Estimates for ideal, clean interfaces

## half-Heusler HoNiSb(110) covered by hexagonal BN(0001)
estimated r2SCAN+rVV10 results
work of separation: 0.4 J m-2

## P-62m Pd2Si(10-10) on Fm-3m Cu(110)
estimated r2SCAN+rVV10 results
work of separation: 3.3 J m-2

## tetragonal TaO2(100) covered by hexagonal Mg(10-11)
estimated r2SCAN+rVV10 results
work of separation: 1.2 J m-2

## P-3m1 Ti2O(10-10) on P-6m2 WC(10-10)
estimated r2SCAN+rVV10 results
work of separation: 6 J m-2

## cubic TiN(100) covered by β′-NbRu(101)
estimated r2SCAN+rVV10 results
work of separation: 3.2 J m-2

## cubic TiC(100) covered by tetragonal Zr2Si(101)
estimated r2SCAN+rVV10 results
work of separation: 2.5 J m-2

## P63/mmc Zr(0001) on P-3m1 BaMg2As2(0001)
estimated r2SCAN+rVV10 results
remark: this method failed a lab check: work of separation
work of separation: 1.6 J m-2

## Zr(0001) on GeO2(0001) (quartz structure)
estimated r2SCAN+rVV10 results
remark: this method failed a lab check: a work of adhesion's change between two substrates
work of separation: 2.1 J m-2

## D022 NbGa3(101) covered by tetragonal Nb5Te4(100)
estimated r2SCAN+rVV10 results
work of separation: 1.1 J m-2

## I4/mmm Na2HgO2(001) on P42/mnm Bi2MgO6(100)
estimated r2SCAN+rVV10 results
work of separation: 0.6 J m-2

## P-42m AgIn5Se8(001) on P212121 BaSiO3(001)
estimated r2SCAN+rVV10 results
work of separation: 0.4 J m-2

## monoclinic TaON(11-1) covered by body-centered tetragonal In(001)
estimated r2SCAN+rVV10 results
remark: this method failed a lab check: work of separation
work of separation: 0.7 J m-2